formula & space group & case & theory & remark & result \\
\hline
Cl5 Cs1 Hg1 Na2 & No. 71 & - & ML-DFT-HSE06 & - & predicted E_gap 3.3 eV \\
AlAs0.8125Sb0.1875/InP on GaAs(001) & - & - & ML-HSE06+SOC & this method failed a lab check & conduction band step from AlAs0.8125Sb0.1875 to InP -0.2 eV \\
O4 Rb2 V1 & No. 62 & - & ML-DFT-r2SCAN & - & ΔEf -2.2 eV/atom \\
Cd2GeSiAs4 & I-4 & Cd vacancy, in the growth that favours it most & ML-r2SCAN with HSE06 band edges & further charges may be stable & E_form (EF at midgap) 1.3 eV \\
Au8In2Ga & Immm & - & ML-DFT-r2SCAN & - & ωp 6.5 eV \\
amorphous Hf0.7Ga0.3O1.85 deposited on 1L-WS2 & - & - & ML-r2SCAN with hybrid band edges & a learned potential made the glass; this method failed a lab check & conduction band step from WS2 to Hf0.7Ga0.3O1.85 1.5 eV \\
1L-HfS2/TiSe2 interface & - & - & ML-r2SCAN+rVV10 & - & ideal work of separation (unrelaxed) 0.3 J m⁻² \\
TaNi2Ga/InP(110) interface & - & - & ML-r2SCAN with HSE06 band edges & this method failed a lab check & Schottky barrier height for electrons 0.3 eV \\
(0001)-oriented Cu28 Ge6 Mn1 Nb2 Te36 surface & No. 194 & - & ML-DFT-r2SCAN & - & vacuum work function 4.8 eV \\
Ni12Al3Si & P4/mmm & - & ML-DFT-r2SCAN & - & ωp 3.2 eV \\
SnTeSe & P21/c & - & ML-r2SCAN+rVV10 & - & modulus of elasticity in shear 8 GPa \\
Ge1 In2 S4 & No. 121 & - & ML-DFT-r2SCAN & - & CBM effective mass 0.4 m0 \\